Surrogate-model predictions

| Crystal | Theory | Remark | Result |
|---|---|---|---|
| C-type Pr2O3(110)/orthorhombic YFeO3(001) interface | ML-r2SCAN+rVV10 | - | work of separation per unit area 1.8 J/m² |
| Fm-3m Rb2O(111) on F-43m AlAs(111)A | ML-r2SCAN+rVV10 | - | work of separation per unit area 0.4 J/m² |
| rhombohedral Ti5Al2C3(0001)/grossite CaAl4O7(100) interface | ML-r2SCAN+rVV10 | this method failed a lab check: work of separation | work of separation per unit area 2.3 J/m² |
| hexagonal Hf(10-11)/rhombohedral BaTiF6(01-12) interface | ML-r2SCAN+rVV10 | this method failed a lab check: work of separation | work of separation per unit area 1.8 J/m² |
| monoclinic Ga2O3(100)/orthorhombic FeP2(010) interface | ML-r2SCAN+rVV10 | - | work of separation per unit area 0.7 J/m² |
| P63/mmc Sr(10-11) on Fm-3m Pd(111) | ML-r2SCAN+rVV10 | - | work of separation per unit area 2.9 J/m² |
| interface between Y(0001) and Ta-ended Ta2N(10−11) | ML-r2SCAN+rVV10 | this method has passed no lab check, and failed one on pairs that react | interface separation energy 3.5 J/m² |
| monoclinic AsS2(100)/TiSi2-type RuAl2(101) interface | ML-r2SCAN+rVV10 | - | work of separation per unit area 1.6 J/m² |